Within ML-r²SCAN with HSE06 band edges, Zr2Pd on c-BN(110) (remark: this method failed a lab check) is found to have an n-SBH of 3.20 eV.
amorphous Si<sub>0.78</sub>Ga<sub>0.22</sub>O<sub>1.89</sub> was studied in ML-HSE06 (remark: a learned potential made the glass), where its estimated gap with tail states equals 5.49 eV.
the a-Hf<sub>0.7</sub>Sn<sub>0.3</sub>O<sub>2</sub>–monolayer MoS<sub>2</sub> interface was studied in ML-r²SCAN with hybrid band edges (remark: a learned potential made the glass; this method failed a lab check), where its ΔE<sub>c</sub> (Hf<sub>0.7</sub>Sn<sub>0.3</sub>O<sub>2</sub> relative to MoS<sub>2</sub>) equals 0.99 eV.
Sr2TiSiO6 (Fm-3m) was studied in ML-HSE06, where its ion-clamped dielectric constant equals 4.40.
Within ML-r²SCAN, Mg<sub>3</sub>Al in contact with a-ZrO<sub>2</sub>, with 7 O/nm² at the interface (remark: a learned potential made the glass) is found to have an unrelaxed W<sub>sep</sub> of 3.59 J m⁻².
Sc<sub>2</sub>CoTa(110) surface (Fm-3m, No. 225) was studied in ML-r²SCAN, where its work function equals 3.73 eV.
Sn<sub>5</sub>(PO<sub>4</sub>)<sub>3</sub>I (P6<sub>3</sub>/m, No. 176) was studied in ML-HSE06, where its ion-clamped dielectric constant equals 4.05.
Be(0001) bonded to Y<sub>2</sub>Si<sub>2</sub>O<sub>7</sub>(110) was studied in ML-r²SCAN+rVV10 (remark: this method failed a lab check), where its W<sub>sep</sub> equals 0.92 J m⁻².
Fe2Se3 (Imm2) was studied in ML-r²SCAN+rVV10, where its average linear thermal expansivity at T = 300 K equals 10.0 ppm/K.
Within ML-HSE06, Pb(XeF<sub>2</sub>)<sub>3</sub>(SbF<sub>6</sub>)<sub>2</sub> (P2/c, No. 13) is found to have an estimated band gap of 4.53 eV.
Mg3Sc on amorphous ZrO2 was studied in ML-r²SCAN (remark: a learned potential made the glass), where its unrelaxed W<sub>sep</sub> equals 2.61 J m⁻².
Ti<sub>2</sub>TaCN<sub>2</sub>(001) surface (P4/nmm, No. 129) was studied in ML-r²SCAN, where its surface energy per unit area equals 1.42 J m⁻².
Pnma CoB(001) on Pnma SnSe(100) was studied in ML-r²SCAN+rVV10 (remark: this method failed a lab check), where its W<sub>sep</sub> equals 1.47 J m⁻².
Within ML-r²SCAN, Bi<sub>3</sub>MgAlS<sub>7</sub>(11-20) surface (P6<sub>3</sub>, No. 173) is found to have a *OOH adsorption energy ΔE from r2SCAN of 3.62 eV.
Within ML-r²SCAN, AgInSe<sub>2</sub> (P1, No. 1) is found to have a r2SCAN electronic dielectric constant of 8.2.
Within ML-r²SCAN+rVV10, the hexagonal MoTe<sub>2</sub>(0001)/CaO<sub>2</sub>(001) interface (remark: this method failed a lab check) is found to have a W<sub>sep</sub> of 0.35 J m⁻².
crystalline Ti<sub>3</sub>Mo in contact with a-ZrO<sub>2</sub>, with 4.5 O/nm² at the interface was studied in ML-r²SCAN (remark: a learned potential made the glass), where its unrelaxed W<sub>sep</sub> equals 3.94 J m⁻².
Interstitial Ca in Ca4Ni2P3N3O9 (Pnma) was studied in ML-r²SCAN with HSE06 band edges (remark: further charges may be stable), where its (1+/0) donor level above the valence band equals 3.24 eV.
Within ML-r²SCAN+rVV10, the Cu<sub>2</sub>CdGeTe<sub>4</sub>(110)/MgWO<sub>4</sub>(010) interface (remark: this method failed a lab check) is found to have a W<sub>sep</sub> of 0.28 J m⁻².
Within ML-r²SCAN+rVV10 with HSE06 band edges, a ZrC(100)/MgCN<sub>2</sub>(01-12) Schottky contact (remark: this method failed a lab check) is found to have an n-SBH of 2.53 eV.
Within ML-r²SCAN, the neutral point defect Vac<sub>S</sub> in YScS<sub>3</sub> (Pnma, No. 62) (S-rich regime) is found to have an E<sub>form</sub> of 4.31 eV.
Within an ML model of a dielectric-dependent hybrid with spin–orbit coupling, the junction between La<sub>0.5</sub>Y<sub>0.5</sub>Ga<sub>0.25</sub>Sc<sub>0.75</sub>O<sub>3</sub> and Ca<sub>0.5</sub>Ba<sub>0.5</sub>SnO<sub>3</sub>, (001) orientation, at the in-plane lattice constant of YScO<sub>3</sub> (remark: this method failed a lab check) is found to have a VBO (La<sub>0.5</sub>Y<sub>0.5</sub>Ga<sub>0.25</sub>Sc<sub>0.75</sub>O<sub>3</sub> − Ba<sub>0.5</sub>Ca<sub>0.5</sub>SnO<sub>3</sub>) of 0.83 eV.
Within ML-r²SCAN+rVV10 with HSE06 band edges, monolayer MoS<sub>2</sub> contacted by Cr(100) (remark: this method failed a lab check) is found to have an n-SBH of 0.99 eV.
Within ML-r²SCAN+rVV10 with HSE06 band edges, an Au(110)/PbO(100) Schottky contact (remark: this method failed a lab check) is found to have an n-SBH of 1.04 eV.
a β-Co(100)/Na<sub>3</sub>P(0001) Schottky contact was studied in ML-r²SCAN+rVV10 with HSE06 band edges (remark: this method failed a lab check), where its n-SBH equals -0.24 eV.
TaGaO<sub>4</sub> (I4<sub>1</sub>/amd, No. 141) was studied in ML-r²SCAN, where its directionally averaged lattice thermal conductivity κ<sub>l</sub> at 300 K for a monoisotopic composition (Peierls–Boltzmann equation, r2SCAN) equals 12.2 W/mK.
A neutral S vacancy in RaPt2S4 (P21/m) (S-rich) was studied in ML-r²SCAN, where its E<sub>form</sub> equals 1.56 eV.
MgZrRhZn(100) surface (F-43m, No. 216) was studied in ML-r²SCAN, where its surface energy per unit area equals 1.59 J m⁻².
Mg<sub>4</sub>In<sub>2</sub>Ga<sub>3</sub>(10-3) surface (C2/m, No. 12) was studied in ML-r²SCAN, where its work function equals 3.87 eV.
Within ML-r²SCAN+rVV10, BaMg<sub>2</sub>BiSb (P2<sub>1</sub>/c, No. 14) is found to have an electron effective mass of 0.40 m_0.
Within ML-HSE06, KMgBr3 (Pnma) is found to have an estimated band gap of 5.22 eV.
Within an ML model of a dielectric-dependent hybrid with spin–orbit coupling, the junction between KSb<sub>0.5</sub>Ta<sub>0.5</sub>O<sub>3</sub> and K<sub>0.5</sub>Na<sub>0.5</sub>Ta<sub>0.5</sub>Nb<sub>0.5</sub>O<sub>3</sub>, (001) orientation, at the in-plane lattice constant of YLuO<sub>3</sub> (remark: this method failed a lab check) is found to have a CBO (K<sub>0.5</sub>Na<sub>0.5</sub>Ta<sub>0.5</sub>Nb<sub>0.5</sub>O<sub>3</sub> − KTa<sub>0.5</sub>Sb<sub>0.5</sub>O<sub>3</sub>) of -1.02 eV.